Estimated by a model fitted to DFT

Compound & Space group & System & Theory & Remark & Result \\
\hline
zinc blende ZnS & F-43m & complex of Nb at the Zn position and a vanadium interstitial & ML-HSE & - & binding energy (positive if they attract) (Nb_Zn(0) + vanadium_i(0) → Nb_Zn–vanadium_i(0)) 1.24 eV \\
sapphire (Al2O3) & - & complex of K at the Al position and a Li interstitial & estimated HSE & - & binding energy (positive if they attract) (between neutral defects) 7.41 eV \\
HfZrO4 & Pc & La on Hf's site next to Li on Zr's site, an ordered alloy & ML-estimated HSE & shallow levels aren't counted & transition level below conduction band (-2/-4) 3.53 eV \\
cubic Y2O3 & Ia-3 & F on O's site next to Ta on Y's site & surrogate HSE & - & binding energy (positive if they attract) (F_O(+1) + Ta_Y(+1) → F_O–Ta_Y(+2)) -0.14 eV \\
m-HfO2 & - & complex of Te at the O position and a N interstitial & ML-predicted HSE & - & binding energy (positive if they attract) (Te_O(0) + N_i(+1) → Te_O–N_i(+1)) 1.13 eV \\
α-quartz GeO2 & P3121 & complex of Mg at the Ge position and N at the O position & ML-predicted HSE & - & binding energy (positive if they attract) (Mg_Ge(-2) + N_O(-1) → Mg_Ge–N_O(-3)) -1.98 eV \\
4H-SiC & P63mc & Ti on Si's site next to interstitial C & ML-HSE & shallow levels aren't counted & transition level above valence band (-1/-2) 2.74 eV \\
zinc blende GaSb & F-43m & complex of B at the Ga position and Be at the Ga position & estimated HSE & - & binding energy (positive if they attract) (Fermi level at the valence band's top) -0.08 eV \\